Estimates, from a fitted model

Likewise, Zn0.75Ni0.25O (zinc nickel oxide) possesses an ML-estimated Debye temperature of 496 kelvins.

So the ML-estimated bulk modulus K of Ge7Te16Zr is 32.0 gigapascals.

ZrS0.44Se1.56 possesses an ML-estimated ionisation energy of 6.42 eV.

ML-estimated thermal conductivity k of Gd2CdSe4 is 0.00418 W/(cm K) at RT.

Using Ca3LaPrO6 (calcium lanthanum praseodymium oxide)? Its ML-estimated thermal conductivity λ is 1.60 W/(m K).

Among its properties, AlZn2F7 (aluminum zinc fluoride) has an ML-estimated elastic constant C11 of 225 GPa.

B4LuO12Sc3 is described by an ML-estimated band gap of 6.3 eV.

Caption: Al2PbS6Si unit cell. ML-estimated band gap: 2.65 eV.

The ML-estimated thermal conductivity κ of Ca3GaSb3 (calcium gallium antimonide) takes the value 2.46 W/(m K).

The ML-estimated energy gap of Co2Se3, for what it's worth, is 0.17 eV.

RbCdAs / ML-estimated bandgap / 0.64 eV

ML-estimated formation enthalpy [Lu1.88Yb0.12O3] = -4.0 eV/atom